Values estimated by a neural network:

Task: estimate the ML-r2SCAN+rVV10 result for the (101) face of Rb2Ga6Sn3Te14 (rubidium gallium tin telluride) in P-1.
Answer: ionization energy 4.77 eV

Q: What does ML-r2SCAN+rVV10, averaged at 300 K give for GeSb2O7 in Pnma?
A: The mean hole mass is 3.9 mₑ.

Task: estimate the ML-r2SCAN+U result for YScCr2O7 (yttrium scandium chromium oxide) in C222_1.
Answer: hole mass 3.3 m_e

Q: What does ML-r2SCAN meta-GGA give for La5Ag2Sb in I4/mcm?
A: The plasma frequency is 2.01 eV.

Q: What does ML-r2SCAN meta-GGA give for the (311) face of CdCr2O4 (cadmium chromium oxide) in Fd-3m?
A: The ionization energy is 4.21 eV.

Q: What does ML-r2SCAN meta-GGA give for amorphous Si62Al38 oxynitride with 26% N (remark: a learned potential made the glass)?
A: The formation energy is -2.42 eV/atom.

Q: What does ML-DD-RSH-CAM give for a Ta atom occupying a Ti lattice site in Ti3Sn7O20 (titanium tin oxide) in Cmmm (remark: further charges may be stable)?
A: The transition level above valence band (0/-1) is 4.67 eV.

Task: estimate the ML-r2SCAN meta-GGA result for the (110) face of Pr3InN (praseodymium indium nitride) in Pm-3m.
Answer: surface energy 1.14 J/m2

Task: estimate the ML-r2SCAN+rVV10 result for the (20-1) face of Nb3O4S2 in C2/m.
Answer: work function 4.98 eV

Task: estimate the ML-r2SCAN meta-GGA result for Te in Cu at 900 K.
Answer: free energy of segregation to grain boundaries -0.91 eV

Q: What does ML-r2SCAN meta-GGA give for the Mn-Zn-Cu-Pd compound Mn2Zn5Cu2Pd31 in Imm2?
A: The phonon-limited resistivity at 300 K is 22.9 μΩ cm.

Q: What does ML-r2SCAN meta-GGA give for the (120) face of Ta2YB (tantalum yttrium boride) in P4_2/n?
A: The work function is 3.38 eV.

Q: What does ML-r2SCAN+rVV10 give for the (001) face of MnV2Se4S2 in Cm?
A: The surface energy is 0.18 J/m2.

Q: What does an ML model of a learned potential give for non-crystalline Si-Se-Te-Ge-S (26 at.% Se, 20 at.% Te, 13 at.% Ge and 8 at.% S, balance Si)?
A: The density is 3.66 g/cm³.

Q: What does ML-HSE06 hybrid DFT give for the (112) surface of BiAuO2 in Pnma (from the bulk band edges)?
A: The ionization energy is 5.50 eV.

Task: estimate the ML-r2SCAN meta-GGA result for Ti2WO6 (titanium tungsten oxide) in P2/c.
Answer: mean lattice thermal conductivity with one isotope of each element at 300 K by the Boltzmann equation in r2SCAN 8.6 W/(m K)

Q: What does ML-r2SCANh give for weberite-type Dy3TaO7 in C222_1?
A: The energy of formation is -3.76 eV/atom.

Q: What does an ML model of a dielectric-dependent hybrid + SOC give for β-Al0.5Ga1.5O3/β-Al1.5In0.5O3 on β-Al0.25In0.25Ga1.5O3(010) (remark: this method failed a lab check)?
A: The hole barrier from the first layer into the second is 0.34 eV.

Q: What does ML-r2SCAN meta-GGA give for a dilute In solute in Zr in P63/mmc?
A: The heat of solution from its element is -0.91 eV.

Q: What does ML-r2SCAN+rVV10 with HSE06 band edges give for Mg on In's site in In2AsP in R3m (remark: further charges may be stable)?
A: The transition level above valence band (0/-1) is 0.03 eV.

Q: What does ML-r2SCAN+rVV10 give for the (021) face of BaPd2Sb (barium palladium antimonide) in Pmmn?
A: The work function is 3.52 eV.

Q: What does ML-r2SCAN meta-GGA give for CaBe4ZnN4 (calcium beryllium zinc nitride) in P-31m?
A: The shear modulus is 129 GPa.

Task: estimate the ML-r2SCAN and HSE06 result for Ho2Pt(SO4)2(TeO3)2 in P-1.
Answer: static permittivity 8.5

Q: What does ML-r2SCAN meta-GGA give for Sr4CaScGe3Au in P4/mmm?
A: The plasma frequency is 1.42 eV.